Calculated results with some random noise added

With approximate HSE06, we obtain for the Cd_Ga-Ga_i pair in wurtzite GaN a complex binding energy, Cd_Ga(-1) + Ga_i(+1) → Cd_Ga–Ga_i(0) of 0.86 eV.
Calculations on interstitial Mg diffusion in InGaAs2 (P-4m2) (ordered zinc-blende, charge +2) with approximate r2SCAN yield an energy barrier for diffusion (excluding formation) (within the (0 0 1) plane) of 0.64 eV.
Calculations on F migration by the vacancy mechanism in Al2O3 (C2/m) (θ-phase, on O's site, paired with a vacancy of O, charge +1) with approximate r2SCAN (remark: At the highest saddle the closed shell isn't the lowest electronic state) yield a migration enthalpy (along [0 1 0]) of 4.11 eV.
With approximate HSE06, we obtain for the Ge monovacancy and the As_Si substitutional defect side by side in zinc-blende SiGe (F-43m) (an ordered alloy) (remark: As_Si–v_Ge(-1) can rearrange into a lower defect; v_Ge(-1) can rearrange into a lower defect) a binding energy (positive if they attract) (Fermi level at mid-gap) of 1.23 eV.
With approximate r2SCAN, we obtain for Be migration by the interstitial mechanism in SrTiO3 (I4/mcm) (tetragonal, charge +2) a migration barrier (in all three dimensions) of 1.52 eV.
With approximate HSE, we obtain for a vanadium dopant on a silicon site in 4H-silicon carbide a (-/0) defect level above the top of the valence band of 1.91 eV.
Calculations on diffusing Ni interstitials with charge +2 in BN (zinc-blende, unpaired electrons: 2) with approximate HSE06 yield a migration energy (in all three dimensions) of 1.86 eV.
With approximate HSE06, we obtain for the 1NN complex of Ti occupying one Ga site with Zn occupying one Ga site in β-Ga2O3 a E(0/-1) − E_VBM of 4.58 eV.
With approximate HSE06, we obtain for titanium substituting for hafnium beside nitrogen substituting for oxygen in Hf0.5Zr0.5O2 in hafnia's polar orthorhombic form, with Hf and Zr in alternate (001) planes a transition level above valence band (-1/-2) of 4.04 eV.
Calculations on the Sr_Hf-Y_Hf pair in polar orthorhombic HfO2 with approximate HSE06 yield an energy of the 0/-1 transition above the valence band top of 0.78 eV.
Calculations on Ge at a site normally held by Si immediately neighbouring the Si monovacancy in c-Si with approximate HSE06 yield a binding energy in the neutral charge state of 0.75 eV.
With approximate HSE06, we obtain for a Ca_Zr substitution paired with yttrium on the zirconium site in monoclinic ZrO2 (P21/c) (remark: the host may rearrange around Ca_Zr–Y_Zr(-1); the host may rearrange around Ca_Zr(0)) an energy gain upon Ca_Zr(0) + Y_Zr(-1) → Ca_Zr–Y_Zr(-1) of 0.28 eV.
With approximate HSE06, we obtain for fluorine in place of one oxygen atom in cubic Sc2O3 (Ia-3) a transition level above valence band (0/-1) of 5.25 eV.
Calculations on K_i, q = +1 in BeO (P63mc) (wurtzite) with approximate r2SCAN yield a migration barrier (within the (0 0 1) plane) of 1.33 eV.
With approximate HSE06, we obtain for the Al_Ge-In_Ge complex in diamond-cubic Ge (Fd-3m) a thermodynamic -1/-2 level above the valence band of 0.42 eV.
Calculations on the C-on-N substitution and the Al monovacancy on neighbouring sites in wurtzite AlN with approximate HSE06 (remark: C_N–v_Al(-4) may not be converged; C_N–v_Al can rearrange into a lower defect; v_Al can rearrange into a lower defect) yield a Fermi-level-dependent binding energy at the conduction band's bottom of -2.02 eV.